Estimates, from a fitted model

Among its properties, Li1.3Ru1.7 has an ML-estimated Vickers hardness of 2.14 GPa.
The tabulated ML-estimated heat of formation of FAl0.33Zn2.67 is -1.09 eV per atom.
Mn3Zn0.8415Ba0.1485N datasheet
ML-estimated highest zone-centre phonon frequency (typ.): 601 cm⁻¹
Quick answer: Ba3 Cl2 Ga2 O5 has a room-temperature ML-estimated electronic dielectric constant of 3.54.
Mg0.98Pb0.02 possesses an ML-estimated elastic constant C11 of 61 GPa.
Parameter used for Cr2MgB2 — ML-estimated hardness: 13 GPa
Cs3Hg0.9Sb1.1Br9 (#164) (RT): ML-estimated band gap E_g = 1.37 eV
For the model, Be1 Br1 gets an ML-estimated Poisson ratio of 0.16.